At the ML-r2SCAN+rVV10 level, Al-terminated Ti2AlN(0001) with an Au(001) overlayer (remark: this method failed a lab check) shows a reversible work per unit area to separate the interface into two free surfaces of 3.3 J m-2.
At the ML-r2SCAN+rVV10 level, YOF(0001) with a Pt3Sn(111) overlayer (remark: this method failed a lab check) shows a reversible work per unit area to separate the interface into two free surfaces of 0.5 J m-2.